Estimates for ideal, clean interfaces

Co2B(110) [I4/mcm] on a Mo3Si(100) [Pm-3n] substrate by ML-estimated r2SCAN+rVV10 -> work of interfacial separation 5.1 J m⁻²
P213 CoSi(100) on Pm-3m SrTl(100) by ML-estimated r2SCAN+rVV10 -> work of interfacial separation 2.04 J m⁻²
I-42m V3S(101) on Pm-3m Ti3AlC(110) by ML-estimated r2SCAN+rVV10 -> work of interfacial separation 3.98 J m⁻²
SiGe(110) [F-43m] on a Sr2B2O5(100) [P2_1/c] substrate by ML-estimated r2SCAN+rVV10 -> work of interfacial separation 0.93 J m⁻²
HfSi(210) [Pnma] on a SrGd2O4(001) [Pnma] substrate by ML-estimated r2SCAN+rVV10 (remark: this method failed a lab check: work of separation) -> work of interfacial separation 1.1 J m⁻²
R-3m Sr3V2O8(0001) on C2/c SrGa4O7(100) by ML-estimated r2SCAN+rVV10 -> work of interfacial separation 2.03 J m⁻²
Zr(0001) coating on B-type pentoxide-type Nb2O5(111) by ML-estimated r2SCAN+rVV10 (remark: this method failed a lab check: a work of adhesion's change between two substrates) -> work of separation (WoS) 3.62 J m⁻²
Pt2B(10-10) [P6_3/mmc] on a MgAl2O4(111) [Fd-3m] substrate by ML-estimated r2SCAN+rVV10 (remark: this method failed a lab check: work of separation) -> work of interfacial separation 2.89 J m⁻²
TiB2(10-11) [P6/mmm] on a ScB2(0001) [P6/mmm] substrate by ML-estimated r2SCAN+rVV10 -> work of interfacial separation 4.71 J m⁻²
Zr2Si(001) [I4/mcm] on a Mg3NF3(100) [Pm-3m] substrate by ML-estimated r2SCAN+rVV10 (remark: this method failed a lab check: work of separation) -> work of interfacial separation 1.68 J m⁻²
InP(111)B [F-43m] on a NaInSe2(01-12) [R-3m] substrate by ML-estimated r2SCAN+rVV10 -> work of interfacial separation 0.92 J m⁻²
TiS3(001) [P2_1/m] on an YN(100) [Fm-3m] substrate by ML-estimated r2SCAN+rVV10 -> work of interfacial separation 0.79 J m⁻²
LuRh2(110) [Fd-3m] on a TaP(103) [I4_1md] substrate by ML-estimated r2SCAN+rVV10 -> work of interfacial separation 3.7 J m⁻²
R-3m CaCN2(01-12) on R-3m Cs2O(10-14) by ML-estimated r2SCAN+rVV10 -> work of interfacial separation 0.56 J m⁻²
PdCoO2(0001) [R-3m] on a KErTe2(10-14) [R-3m] substrate by ML-estimated r2SCAN+rVV10 (remark: this method failed a lab check: work of separation) -> work of interfacial separation 2.26 J m⁻²
Au(111) coating on zircon-type YPO4(100) by ML-estimated r2SCAN+rVV10 (remark: this method failed a lab check: a work of adhesion's change between two substrates) -> work of separation (WoS) 0.62 J m⁻²